Estimates, from a fitted model

# ML-estimated room-temperature thermal conductivity [W/(m K)]; ML-estimated shear modulus G [GPa]
CsNb0.37Sb0.63O3: 1.31, 25
PtFe₂V: 19.0, 90
Al₁.₉₅In₀.₀₅HgTe₄: 1.06, 18
CsSbSe₃: 0.63, 7.4
Bi₂Te₂.₈₅S₀.₁₅: 1.10, 19
ZnSnP₁.₃As₀.₇: 3.46, 37
Mg₂Se₄Si: 1.66, 27
Sn₇Ti₃Sr₂Se₁₁: 1.16, 23
In6SbAs5: 7.7, 27
Sr₂.₀₁₆Ba₀.₈₆₄Fe₀.₀₉Mn₀.₀₃Cr₂Si₃O₁₂: 2.85, 67
CuCo₀.₄₄Sn₁.₅₆S₄: 1.02, 29
AgGdTi2O6: 1.47, 80
C2/m MoN₂: 46.1, 140
PbBiSrSe₃F: 0.67, 22
VAgSe₂: 0.77, 25
P6₃mc Mo₃CaFeO₈: 4.05, 64
BiCsTe₂: 0.57, 14
CdAsSe3: 0.91, 16
SnMn: 8.5, 42
HoYbO₃: 3.68, 76
V₃MgKO₉: 2.26, 27
ErFeAl: 9.1, 47
Ca2MnGa2As2O4: 2.77, 42
GaSb₀.₁₇P₀.₈₃: 16.1, 50